Estimates, from a fitted model

Columns: ML-estimated band gap [eV]; ML-estimated bulk modulus [gigapascals]; ML-estimated modulus of elasticity [GPa]; ML-estimated thermal conductivity [W/(m K)]; ML-estimated mean atomic volume [Å^3]
Na<sub>2</sub>KP | 1.37 25.6 35.8 1.7 24.9
B<sub>0.42</sub>TePb<sub>0.58</sub> | 0.85 29.4 33.7 1.0 28.8
RbZn2B0.85N0.15Cl2O3 | 6.03 26.9 33.7 2.0 21.5
DyC6N9 | 4.48 35.5 40.9 5.2 14.78
Na<sub>0.61</sub>K<sub>0.39</sub>TbSe<sub>2</sub> | 2.87 39.7 60 2.1 27.1
Zn<sub>0.99</sub>In<sub>0.01</sub>Se | 2.68 63 74 12 22.8
Ag<sub>2</sub>MgSe<sub>4</sub>Sn | 1.53 44.1 36.7 0.67 26.7
Mn<sub>4</sub>LiGa<sub>5</sub>Se<sub>12</sub> | 2.49 41.9 49.0 2.3 24.3
Rb0.15Cs0.85PbI3 | 1.86 11.7 16.2 0.24 45.7
Sr<sub>2</sub>ZnAs<sub>2</sub> | 1.30 48.4 71 1.5 27.1
NaZrLaO<sub>4</sub> | 5.24 101 133 2.3 14.55
ZnCoMo<sub>3</sub>O<sub>8</sub> | 1.40 169 174 4.3 10.82
Eu<sub>0.3</sub>Cd<sub>0.7</sub>Se | 2.12 46.1 49.6 1.5 27.7
Gd<sub>4</sub>Cr<sub>3</sub>I<sub>3</sub>O<sub>18</sub> | 2.66 100 126 1.7 13.61
Cs<sub>3</sub>TlBr<sub>6</sub> | 2.41 11.8 13.4 0.33 41.2
Mg3B2O5Cl2 | 6.98 79 98 4.7 12.99
Sr<sub>7.6867</sub>Ni<sub>0.3203</sub>Ge<sub>2.043</sub>Bi<sub>7.949</sub>Se<sub>24</sub> | 0.71 40.3 49.9 0.45 28.3
Sc0.08In0.92Ag1.75Sb5.75Se11 | 0.94 34.5 36.8 0.54 26.2
IrC<sub>4</sub>O<sub>6</sub> | 3.84 16.0 23.9 4.4 15.27
Fm-3m La0.5Lu0.5H3 | 2.07 75 116 3.7 10.08
Cu<sub>2</sub>GeSe<sub>2.53</sub>S<sub>0.47</sub> (Imm2, no. 44) | 1.00 68 69 1.3 21.0
Ag<sub>0.65</sub>Bi<sub>0.3375</sub>Ga<sub>0.1125</sub>Cl<sub>2</sub> | 2.82 23.3 19.7 0.25 26.0
Y(CuS)3 | 1.67 78 89 1.3 17.66
CsRb(PS<sub>4</sub>)<sub>2</sub> | 3.01 12.3 18.0 0.9 28.3
Ge0.99Ti0.02Te0.9K0.1 | 0.73 30.7 42.0 1.0 28.5
V0.18Ti0.82O2 | 1.83 194 230 3.4 10.59
Rb<sub>4</sub>EuAg<sub>6</sub>Sb<sub>3</sub>S<sub>14</sub> | 1.69 28.8 29.3 0.47 26.3
Cs<sub>0.1</sub>Rb<sub>0.9</sub>Bi<sub>3</sub>Se<sub>5</sub> | 0.49 29.6 38.8 0.56 31.1
Sr2GdTaO6 | 4.66 144 180 2.5 14.32
KTb<sub>9</sub>(Cd<sub>2</sub>S<sub>9</sub>)<sub>2</sub> | 2.44 68 63 2.0 25.1
Rb<sub>4</sub>HgSe<sub>3.4</sub>Si<sub>0.6</sub>HO<sub>0.5</sub> | 2.17 18.6 21.3 0.39 30.4
AgZnAs<sub>0.95</sub>P<sub>0.05</sub>O<sub>3</sub> | 2.89 58 54 0.8 14.53